Y₄SbN₂P (P2/m) was studied in ML-r2SCAN+rVV10, where its reflectance at 450 nm equals 31.5 %.